| crystal | functional | remark | static dielectric constant ε_0 |
|---|---|---|---|
| amorphous Hf62Ni24Ba14 oxide | ML-r²SCAN | a learned potential made the glass | 17 |
| a-Fe₃₉Zr₂₁H₄₀ (2.087 g/cm3) | ML-r²SCAN | a learned potential made the glass | 15 |
| amorphous As40P29Ga21Zr10 oxide | ML-r²SCAN | a learned potential made the glass | 8 |
| amorphous Si64Ir17B12P7 oxynitride with 28% N | ML-r²SCAN | a learned potential made the glass | 6.0 |
| amorphous Al76Bi24 oxide | ML-r²SCAN | a learned potential made the glass | 12 |
| amorphous Al47Au37La16 oxide | ML-r²SCAN | a learned potential made the glass | 14 |
| a-(Nb₂O₅)₀.₂₉₈(HfO₂)₀.₅₈₂(La₂O₃)₀.₁₀₆(Al₂O₃)₀.₀₁₄ | ML-r²SCAN | a learned potential made the glass | 21 |
| a-(ZnO)₀.₆₄₉(In₂O₃)₀.₂₀₃(Sc₂O₃)₀.₁₄₉ | ML-r²SCAN | a learned potential made the glass | 16 |
| a-(Ta₂O₅)₀.₅₅₇(P₂O₅)₀.₁₈₃(BaO)₀.₂₆₁ | ML-r²SCAN | a learned potential made the glass | 14 |
| a-Hf₀.₆₃Al₀.₃₇O₀.₇₉₇N₀.₆₇₉ | ML-r²SCAN | a learned potential made the glass | 19 |
| amorphous Sn67In15Hf12Sb6 oxide | ML-r²SCAN | a learned potential made the glass | 15 |
| a-(SiO₂)₀.₆₉₁(La₂O₃)₀.₂₁₂(GeO₂)₀.₀₉₇ | ML-r²SCAN | a learned potential made the glass | 11 |
| a-(Ga₂O₃)₀.₃₉₉(ZnO)₀.₆₀₁ | ML-r²SCAN | a learned potential made the glass | 12 |
| a-(TiO₂)₀.₈₀₂(B₂O₃)₀.₁₉₈ | ML-r²SCAN | a learned potential made the glass | 18 |
| a-(Al₂O₃)₀.₃₂₁(Lu₂O₃)₀.₂₀₆(HfO₂)₀.₂₆(TiO₂)₀.₂₁₄ | ML-r²SCAN | a learned potential made the glass | 14 |
| a-Hf₀.₈₃La₀.₁₇O₁.₄₁₇N₀.₃₃₂ | ML-r²SCAN | a learned potential made the glass | 22 |
| amorphous Ta53Ti34Ge13 oxide | ML-r²SCAN | a learned potential made the glass | 19 |
| a-Al₀.₈Pb₀.₁₃Y₀.₀₇O₀.₈₄₁N₀.₃₉₆ | ML-r²SCAN | a learned potential made the glass | 12 |
| amorphous Ti0.84Bi0.16O1.92 | ML-r²SCAN | a learned potential made the glass | 33 |
| amorphous Mg61Si39 oxynitride with 57% N | ML-r²SCAN | a learned potential made the glass | 10 |
| a-Si₀.₉₄B₀.₀₆O₀.₇₈₈N₀.₇₈₈ | ML-r²SCAN | a learned potential made the glass | 6.0 |
| a-Sn₁₃Si₂₀Se₆₇ | ML-r²SCAN | a learned potential made the glass | 10 |
| amorphous Mo92Ca8 oxide | ML-r²SCAN | a learned potential made the glass | 13 |
| a-(Ta₂O₅)₀.₄₀₈(HfO₂)₀.₃₆₆(SiO₂)₀.₂₂₅ | ML-r²SCAN | a learned potential made the glass | 15 |